interface between RhSn and Si (001), with Sr segregation / ML-r2SCAN with HSE06 band edges (remark: this method failed a lab check) / electron barrier 0.5 eV
FePd7Be8 (I4_132) / ML-r2SCAN / energy of formation -0.5 eV per atom